A fitted model's guesses (not calculations)

Li2BaGeO4 [P2/m, monoclinic] | ML-r2SCAN | electron effective mass m*: 0.48 m_0
AlGaAs2(100) (P-4m2) [zincblende (110)] grown on copper indium oxide (01-12) (R-3m) | ML-r2SCAN+rVV10 with HSE06 band edges | VBO (AlGaAs2 − CuInO2): 0.82 eV